Values estimated by a neural network for possibly hypothetical materials (not calculations):

ML-HSE06 with spin–orbit coupling gives the Ge$_{0.90625}$Si$_{0.09375}$/Si$_{0.6875}$Ge$_{0.1875}$Sn$_{0.125}$ heterojunction on a (001) Ge substrate (remark: this method failed a lab check) a conduction band lineup (Si$_{0.6875}$Ge$_{0.1875}$Sn$_{0.125}$ measured from Si$_{0.09375}$Ge$_{0.90625}$) of -0.35 eV.

ML-HSE06 with spin–orbit coupling predicts that Ga/Si0.71875Ge0.28125 on Si0.75Ge0.25(001) (remark: this method failed a lab check) has a conduction band lineup (Si$_{0.71875}$Ge$_{0.28125}$ measured from Ga) of -0.30 eV.